Rough figures, taken from calculations and perturbed at random.

The approximate HSE06 result for the binding energy (positive if they attract) (between neutral defects) of the complex formed by substitutional tin and nickel in an interstitial position in silicon (remark: Sn_Si–Ni_i(0) is lower with its parts further apart) is 0.23 eV.
We report the approximate HSE06 binding energy (positive if they attract) (between neutral defects) for the complex formed by a nitrogen-on-oxygen substitution and hydrogen in an interstitial position in anatase (titania) as 2.35 eV.
Going by approximate HSE06, the binding energy (positive if they attract) (between neutral defects) for the complex formed by an oxygen-on-arsenic substitution and the gallium vacancy in gallium(III) arsenide (remark: v_Ga can rearrange into a lower defect) should be about 2.31 eV.
[approximate HSE06] The binding energy (positive if they attract) (between neutral defects) for the complex formed by a nitrogen-on-oxygen substitution and fluorine in an interstitial position in IGZO (P2/m, an ordered alloy) (remark: N_O–F_i(0) can rearrange into a lower defect; the host may rearrange around N_O–F_i(0); N_O–F_i can rearrange into a lower defect; F_i can rearrange into a lower defect) is about 1.55 eV.
With the approximate HSE06 functional, the binding energy (positive if they attract) (between neutral defects) for B on Si's site next to Hf on Si's site in beta-Si3N4 (P63/m) works out to 0.72 eV.
